A fitted model's guesses for real and hypothetical materials:

ML-r²SCAN run on trigonal barium perrhenate(0001) slab (P-3m1) finished: ionisation energy = 8.4 eV
ML-r2SCAN+rVV10 run on film of cubic BaS(100) on tetragonal CuGaS2(101) (remark: this method failed a lab check) finished: interfacial work of separation = 0.6 J/m^2
an ML model of a learned potential run on melt-quenched amorphous Si14.4Sc10.8Ti5.8Al5O64 finished: mass density = 3.0 g/cm^3
ML-r2SCAN+rVV10 run on film of cubic Co(100) on orthorhombic SrSnO3(101), lattice match 3 (remark: this method failed a lab check) finished: interfacial work of separation = 2.1 J/m^2
ML-r²SCAN run on amorphous Si61Sc23Y16 oxide (remark: a learned potential made the glass) finished: predicted band gap Eg including band-tail states = 4.5 eV
ML-r2SCAN+U run on tetragonal K2CuV2O7 (potassium copper vanadium oxide) (P-421m), (001) surface, from the bulk band edges finished: ionisation energy = 4.3 eV
ML-HSE06 run on tetragonal ZnBaAsF (P4/nmm), S(As) defect (remark: further charges may be stable) finished: (+/0) thermodynamic transition level above the valence band edge = 1.1 eV
ML-r²SCAN run on cubic NiY3H8 (nickel yttrium hydride) (Pm-3m) finished: predicted bandgap energy = 0.0 eV
ML-r2SCAN with hybrid band edges run on monolayer WS2 covered by Ti0.6Nb0.4O2.2 (remark: a learned potential made the glass; this method failed a lab check) finished: electron injection barrier = 0.0 eV
ML-r²SCAN run on hexagonal YMn3B2 (yttrium manganese boride) (P6/mmm), (11-21) surface finished: work function φ = 3.6 eV
ML-HSE06 run on monoclinic C10H12Br4O (P21) finished: predicted bandgap energy = 4.7 eV
ML-r2SCAN+D3 run on melt-quenched amorphous gallium-arsenic-sulfur (26 at.% Ga, 7 at.% As and 67 at.% S) (remark: a learned potential made the glass) finished: formation energy = -0.4 eV atom⁻¹